Estimated by a model fitted to DFT

| Crystal | Symmetry | Case | Method | Result |
|---|---|---|---|---|
| ferroelectric orthorhombic hafnium oxide | - | bromine–tungsten defect pair (Br$_{O}$–W$_{Hf}$) | ML-predicted HSE06 | pair binding energy (positive = bound) for Br$_{O}^{+}$ + W$_{Hf}^{3-}$ ⇌ (Br$_{O}$-W$_{Hf}$)$^{2-}$ 1.62 eV |
| alpha-Al2O3 | R-3c | B on Al's site next to N on O's site | estimated HSE06 | pair binding energy (positive = bound) for neutral pair from neutral constituents 0.65 eV |
| 4H-SiC | P63mc | Sb on C's site next to interstitial C | ML-HSE06 | pair binding energy (positive = bound) for Sb$_{C}^{+}$ + C$_{i}^{2-}$ ⇌ (Sb$_{C}$-C$_{i}$)$^{-}$ 1.38 eV |
| m-zirconia | - | chlorine–indium defect pair (Cl$_{O}$–In$_{Zr}$) | ML-estimated HSE06 | pair binding energy (positive = bound) for Cl$_{O}^{3+}$ + In$_{Zr}^{+}$ ⇌ (Cl$_{O}$-In$_{Zr}$)$^{4+}$ 1.16 eV |